# Learned estimates of DFT results for materials that may not exist (not simulated directly)

In6NiRuRh2W3 in No. 11 | ML-r2SCAN+rVV10 | formation energy from the elements: -0.08 eV atom⁻¹